Estimates from a network trained on simulations for materials that may not exist (not calculations)

formula  symmetry  case  functional  tunnelling percent of conductivity
Fr2BaNiF6  P21  at 300 kelvin  ML-r²SCAN+U  27
Dy2CF2  P-3m1  at 300 K  ML-DFT-r2SCAN  3
In5Ga10Se9N9  C2/c  at 300 K  ML-DFT-r2SCAN  4
MoTc2P12  C2/c  at 300 kelvin  ML-r²SCAN+rVV10  1
Mn4Ni3O7  F-43m  at 300 kelvin  ML-r²SCAN+U  3
InCoN2  I-42d  at 300 kelvin  ML-DFT-r2SCAN  0
VHgO3  P63/mcm  at 300 kelvin  ML-DFT-r2SCAN  8
Mg2ZnMoN4  I-42m  at 300 kelvin  ML-DFT-r2SCAN  1
MgSiAsP  I212121  at 300 kelvin  ML-DFT-r2SCAN  1
BaMgZnP2  P3m1  at 300 kelvin  ML-r²SCAN+rVV10  3
Ba7Rh(BO3)6  R-3  at 300 kelvin  ML-DFT-r2SCAN  25
cobalt orthogermanate  P2/m  at 300 kelvin  ML-r²SCAN+U  2